| crystal | symmetry | functional | Debye temperature [K] |
|---|---|---|---|
| FeRu2Pt | P4mm | ML-r²SCAN | 431 |
| Ba1 Ca11 | P4/mmm, #123 | ML-r²SCAN | 201 |
| Ag1 C2 Mo2 Ti1 | P6_3/mmc, #194 | ML-r²SCAN | 500 |
| Cr2Co2Ni4PtRh9 | R-3m | ML-r²SCAN | 446 |
| As2 P1 Y1 | Pm, #6 | ML-r²SCAN | 364 |
| Ge2 N1 O2 Y6 | C2/m, #12 | ML-r²SCAN | 404 |
| Br2 C4 Ca1 N8 | P1, #1 | ML-r2SCAN+rVV10 | 242 |
| C1 Ru3 Zr1 | Pm-3m, #221 | ML-r²SCAN | 564 |